Sc4HfZnTi2 (R-3m)
functional: ML-r2SCAN
real part of the dielectric function at 633 nm: -1.2

tetragonal BaPd4As2 (P42/mnm, no. 136)
functional: ML-r2SCAN
real part of the dielectric function at 633 nm: -3.8

orthorhombic ScNbGe (Pnma, no. 62)
functional: ML-r2SCAN
real part of the dielectric function at 633 nm: 5.1

orthorhombic Ca5ZnSn10Ru6Rh8 (Immm, no. 71)
functional: ML-r2SCAN
real part of the dielectric function at 633 nm: -2.7

orthorhombic SrLa2Zn9Au7 (Pmm2, no. 25)
functional: ML-r2SCAN
real part of the dielectric function at 633 nm: -10.1

hexagonal Ti2Ni3Mg (P63/mmc, no. 194)
functional: ML-r2SCAN
real part of the dielectric function at 633 nm: -6.2

orthorhombic Mg5Pd6Si (Immm, no. 71)
functional: ML-r2SCAN
real part of the dielectric function at 633 nm: -8.6

tetragonal Ce2NpSc6AsSe2 (P-4m2, no. 115)
functional: ML-r2SCAN
real part of the dielectric function at 633 nm: -0.3

cubic Sc3BaNi (Pm-3m, no. 221)
functional: ML-r2SCAN
real part of the dielectric function at 633 nm: 2.3

monoclinic MoCuB (C2/m, no. 12)
functional: ML-r2SCAN
real part of the dielectric function at 633 nm: 3.2

trigonal Fe3IrPtRh3 (P3m1, no. 156)
functional: ML-r2SCAN
real part of the dielectric function at 633 nm: -10.1

monoclinic Y2IrAg (P21/m, no. 11)
functional: ML-r2SCAN
real part of the dielectric function at 633 nm: 0.5